Rough figures, taken from calculations and perturbed at random

Formula	Case	Functional	Pair binding energy for (La(Hf)–Sc(Hf))⁻² formed from La(Hf)⁻¹ + Sc(Hf)⁻¹ (> 0 is attractive) [eV]
ferroelectric orthorhombic HfO2	substitutional Sc impurity at the Hf site neighboring a substitutional La impurity at the Hf site	approximate DFT-HSE06	-0.05